{"formula": "InLuS2", "sg": "Cm", "xc": "ML-HSE06", "predicted E_g [eV]": 1.07}
{"formula": "Ta5TiC4", "sg": "P4mm", "xc": "ML-r²SCAN", "formation energy [eV per atom]": -0.71}
{"formula": "Ba2NH (barium nitride hydride)", "sg": "R-3m", "case": "(0001) surface, from the bulk band edges", "xc": "ML-r²SCAN", "IP [eV]": 3.51}
{"formula": "La (001)/C-terminated Ti3AlC (001) (antiperovskite type)", "xc": "ML-r2SCAN+rVV10", "remark": "this method failed a lab check", "separation work [J/m2]": 2.31}